Estimated by a model fitted to DFT

compound & space group & case & theory & remark & result \\
\hline
alpha-quartz GeO$_2$ & - & Ge-on-O antisite next to an interstitial Cl atom & ML-predicted DFT-HSE06 & shallow levels aren't counted & (2+/+) CTL above the VBM 1.9 eV \\
rhombohedral LaAlO$_3$ & R$\bar{3}$c, rhombohedral & substitutional In on the La site next to substitutional W on the La site & ML-estimated DFT-HSE06 & - & E$_b$ ((In$_{La}$–W$_{La}$)$^{3+}$ from In$_{La}^{0}$ + W$_{La}^{3+}$, isolated defects minus complex) 0.3 eV \\
α-quartz SiO$_2$ & - & substitutional N on the O site next to substitutional Te on the O site & ML-estimated DFT-HSE06 & shallow levels aren't counted & (0/−) CTL above the VBM 4.11 eV \\
monoclinic HfO$_2$ & P2$_1$/c, monoclinic & substitutional Na on the Hf site next to substitutional Y on the Hf site & estimated DFT-HSE06 & - & E$_b$ ((Na$_{Hf}$–Y$_{Hf}$)$^{+}$ from Na$_{Hf}^{+}$ + Y$_{Hf}^{0}$, isolated defects minus complex) 0.65 eV \\
monoclinic ZrO$_2$ & - & Ge hopping between interstitial positions, doubly positive & ML-DFT-HSE06 & - & migration barrier 2.65 eV \\
α-Al$_2$O$_3$ & R$\bar{3}$c, rhombohedral & substitutional Be on the Al site next to substitutional N on the O site & surrogate DFT-HSE06 & shallow levels aren't counted & (3+/2+) CTL above the VBM 0.86 eV \\
bixbyite In$_2$O$_3$ & Ia$\bar{3}$, cubic & substitutional Cl on the O site next to substitutional Si on the In site & surrogate DFT-HSE06 & - & E$_b$ ((Cl$_{O}$–Si$_{In}$)$^{2+}$ from Cl$_{O}^{+}$ + Si$_{In}^{+}$, isolated defects minus complex) -0.07 eV \\
wurtzite GaN & P6$_3$mc, hexagonal & substitutional Ge on the Ga site next to substitutional Hf on the Ga site & ML-DFT-HSE06 & - & E$_b$ ((Ge$_{Ga}$–Hf$_{Ga}$)$^{2+}$ from Ge$_{Ga}^{+}$ + Hf$_{Ga}^{+}$, isolated defects minus complex) -0.44 eV \\